Estimates, from a fitted model

For each compound: ML-estimated formation enthalpy [eV/atom]; ML-estimated atomic volume Ω [Å³ per atom]; ML-estimated melting point [K]
Mg0.92Sn0.08 is -0.07 23.1 826
Cd(HS)2 is -0.39 18.09 694
Sr2CeTi2O8 is -3.5 12.93 1989
BiH2 is 0.20 17.15 379
iridium trioxide (IrO3) is -0.60 11.06 1229
SiSO5 [P-1] is -2.1 11.48 823
Yb6Ge5 is -0.8 23.1 1462
Sr4Be2H3N5 is -0.9 13.84 1153